CeF6KRb [P-31c, No. 163]
functional: ML-HSE06
predicted band gap: 5.60 eV

AsGa2LiSe2 [I-4m2, No. 119]
functional: ML-r²SCAN
predicted band gap: 1.43 eV